Surrogate-model predictions

ML-predicted r2SCAN+rVV10 run on cubic LaPd₃(110) on pyrochlore gadolinium titanate (110) (remark: this method failed a lab check: work of separation) finished: work of separation = 1.4 J/m²
ML-predicted r2SCAN+rVV10 run on rhombohedral trinickel diselenide (01-12) on CrB-type nickel monoboride (010) finished: work of separation = 1.1 J/m²
ML-predicted r2SCAN+rVV10 run on tantalum nitride (11-20) [P-62m] on trigonal magnesium antimonide (10-11) (remark: this method failed a lab check: work of separation) finished: work of separation = 1.1 J/m²
ML-predicted r2SCAN+rVV10 run on P63/mmc Ti(10-11) on Immm Rb2PtS2(011) (remark: this method failed a lab check: work of separation) finished: work of separation = 1.2 J/m²
ML-predicted r2SCAN+rVV10 run on ζ-Fe2N-type ditungsten carbide (010) on monoclinic zinc metasilicate (110) (remark: this method failed a lab check: work of separation) finished: work of separation = 2.2 J/m²
ML-predicted r2SCAN+rVV10 run on B1 lanthanum bismuthide (100) on hexagonal titanium(0001) finished: work of separation = 2.1 J/m²
ML-predicted r2SCAN+rVV10 run on P2/c ZnWO4(110) on Fm-3m K2Te(111) finished: work of separation = 0.5 J/m²
ML-predicted r2SCAN+rVV10 run on tetragonal Mn₂Au(001) on orthorhombic RuGa₂(111) (remark: this method failed a lab check: work of separation) finished: work of separation = 3 J/m²